These calculated values have been blurred a little, so none is exact.

Next is a vacant Mo site next to a W atom occupying a Mo lattice site in 2H-MoS2, where approximate hybrid DFT (HSE06) puts the pairing energy for W_Mo× + Va_Mo′ ⇌ (W_Mo–Va_Mo)′ (positive = bound) at 0.16 eV.
Evaluating the interface segregation energy with respect to a bulk-like site in InP for gallium sitting on aluminum or indium sites where the In0.5Al0.5As layer meets the underlying InP(001) (1.43×10¹⁴ per cm²) with approximate DFT (r2SCAN) gives about 0.02 eV.
The approximate hybrid DFT (HSE06) metastable E_CBM - E(+/2+) for N on O's site next to interstitial H in beta-Ga2O3 (C2/m) is 2.8 eV.
For the VBO (LaN − Al2O3) for a cubic LaN(100)/rhombohedral Al2O3(11-23) stack, the approximate r2SCAN+rVV10 with HSE06 band edges value is about 3.62 eV.
Here the segregation energy relative to bulk germanium for substitutional As on Ge or Si sites at the Si0.5Ge0.5/Ge(001) interface (1.55×10¹⁴ per cm²) (remark: the alloy is an ordered stand-in) is given by approximate hybrid DFT (HSE06) as about -0.22 eV.
According to approximate DFT (r2SCAN), the interface segregation energy with respect to a bulk-like site in InP for N in place of As or P at the interface of In0.5Ga0.5As on InP(001) (1.43×10¹⁴ per cm²) equals about 0.02 eV.
Q: What is the approximate hybrid DFT (HSE06) E(2−/0) - E_VBM for an Y atom occupying a Zr lattice site next to an Y atom occupying a Zr lattice site in monoclinic ZrO2 (P21/c, No. 14)? A: 1.03 eV.
Evaluating the work of separation (WoS) for Ag(001) on VSi2(11−21) (C40 structure) with approximate r2SCAN+rVV10 gives about 2.3 J m⁻².
Note on the ZrSeS/MoSe2 vdW heterojunction: CBO (ZrSeS − MoSe2) with approximate r2SCAN+rVV10 with HSE06 band edges is -1.41 eV.
In this work, the pairing energy for neutral pair from neutral constituents (positive = bound) for interstitial H next to interstitial H in BN (F-43m) at the approximate hybrid DFT (HSE06) level is 3.78 eV.
Q: What is the approximate hybrid DFT (HSE06) segregation energy relative to bulk silicon for Na as an interstitial at the interface of Si0.5Ge0.5 on Si(001) (1.69×10¹⁴ per cm²) (remark: the alloy is an ordered stand-in)? A: about -0.2 eV.
If you need the E(0/+) - E_VBM for a Ti atom occupying an Al lattice site next to a Be atom occupying an Al lattice site in wurtzite AlN, approximate DFT (r2SCAN) gives 0.5 eV.
For the change in n-type Schottky barrier height for a-Ti0.50Si0.50/Si (contact sample 26, dopant: B_Si, plane 3, site 1, NN: 4 Si), the approximate r2SCAN (VASP, relaxed) value is about 0.42 eV.
